According to ML-r²SCAN shifted to the HSE06 gap, ScCr₄Ga₃O₁₆F₄ [P1] has a predicted onset above band gap of 0.08 eV.
According to ML-r²SCAN+rVV10 shifted to the HSE06 gap, C₇H₉CuNO₇P₂ [P1̄] has a predicted onset above band gap of 0.14 eV.
According to ML-r²SCAN+U shifted to the HSE06 gap, CsWTiO₅ [C2/c] has a predicted onset above band gap of 0.16 eV.
According to ML-r²SCAN+rVV10 shifted to the HSE06 gap, RbK₂InCl₆ [R3̄] has a predicted onset above band gap of 0.14 eV.
At the ML-r²SCAN+rVV10 shifted to the HSE06 gap level, C10H10I2O2 [Cc] shows a predicted onset above band gap of 0.08 eV.
At the ML-r²SCAN shifted to the HSE06 gap level, Ca2PtO3 [P63/m] shows a predicted onset above band gap of 0.15 eV.
At the ML-r²SCAN+rVV10 shifted to the HSE06 gap level, K₄TeSeO₆ [Cmcm] shows a predicted onset above band gap of 0.33 eV.
According to ML-r²SCAN+rVV10 shifted to the HSE06 gap, Sc4TeH4SeS2 [Pm] has a predicted onset above band gap of 0.42 eV.
At the ML-r²SCAN+rVV10 shifted to the HSE06 gap level, C₁₁H₁₀N₂O₂P₂ [P1̄] shows a predicted onset above band gap of 0.06 eV.
At the ML-r²SCAN+rVV10 shifted to the HSE06 gap level, Cs₂Sc₂NpSe₆ [C2/m] shows a predicted onset above band gap of 0.22 eV.
At the ML-r²SCAN+rVV10 shifted to the HSE06 gap level, C₇H₃AgN₂O₆ [P1] shows a predicted onset above band gap of 0.08 eV.
At the ML-r²SCAN+rVV10 shifted to the HSE06 gap level, C₂₀H₂₆P₄CoO₈ [P1̄] shows a predicted onset above band gap of 0.60 eV.
According to ML-r²SCAN+rVV10 shifted to the HSE06 gap, C₁₁H₁₂Br₂N₂OS [P1̄] has a predicted onset above band gap of 0.06 eV.
According to ML-r²SCAN shifted to the HSE06 gap, LaCu₂PuO₂Te₂ [P4mm] has a predicted onset above band gap of 0.12 eV.
According to ML-r²SCAN+U shifted to the HSE06 gap, LaCuF₅ [C2/c] has a predicted onset above band gap of 0.19 eV.
According to ML-r²SCAN+rVV10 shifted to the HSE06 gap, Fr2ThS3 [C2/m] has a predicted onset above band gap of 0.19 eV.
At the ML-r²SCAN shifted to the HSE06 gap level, Li3Pb2UO6 [C2/m] shows a predicted onset above band gap of 0.50 eV.
At the ML-r²SCAN+U shifted to the HSE06 gap level, KNaMnO₂ [Cccm] shows a predicted onset above band gap of 0.21 eV.
At the ML-r²SCAN shifted to the HSE06 gap level, ZnZrF6 [Fm-3m] shows a predicted onset above band gap of 0.28 eV.
At the ML-r²SCAN shifted to the HSE06 gap level, N₆NiO₁₂ [R3̄] shows a predicted onset above band gap of 0.08 eV.
At the ML-r²SCAN shifted to the HSE06 gap level, La₄Y₆Sn₅At₁₀ [R3] shows a predicted onset above band gap of 0.30 eV.
At the ML-r²SCAN shifted to the HSE06 gap level, Ag₅PSe₄Br₂ [Amm2] shows a predicted onset above band gap of 0.41 eV.
According to ML-r²SCAN shifted to the HSE06 gap, Li₂Cr₄O₁₃ [P1̄] has a predicted onset above band gap of 0.04 eV.
According to ML-r²SCAN+rVV10 shifted to the HSE06 gap, C₂₆H₂₆Cl₂N₄O₂ [Pmc2₁] has a predicted onset above band gap of 0.07 eV.
According to ML-r²SCAN shifted to the HSE06 gap, Pr₃SbO₇ [Cmcm] (remark: 4f levels left out) has a predicted onset above band gap of 0.54 eV.
At the ML-r²SCAN+rVV10 shifted to the HSE06 gap level, MoO₂Cl₂ [Cc] shows a predicted onset above band gap of 0.18 eV.
At the ML-r²SCAN+rVV10 shifted to the HSE06 gap level, Cs₂GeP₂ [Ibam] shows a predicted onset above band gap of 0.44 eV.
According to ML-r²SCAN+rVV10 shifted to the HSE06 gap, BaPSe₂F [P1̄] has a predicted onset above band gap of 0.24 eV.
According to ML-r²SCAN shifted to the HSE06 gap, Ba2Cu2CeS5 [C2/m] has a predicted onset above band gap of 0.23 eV.
According to ML-r²SCAN shifted to the HSE06 gap, NaSr3NbO6 [R-3c] has a predicted onset above band gap of 0.12 eV.
According to ML-r²SCAN shifted to the HSE06 gap, Ta₄Co₅As₅ [I4̄] has a predicted onset above band gap of 0.23 eV.
At the ML-r²SCAN+rVV10 shifted to the HSE06 gap level, Tl₃PaTe₄ [Cmmm] shows a predicted onset above band gap of 0.75 eV.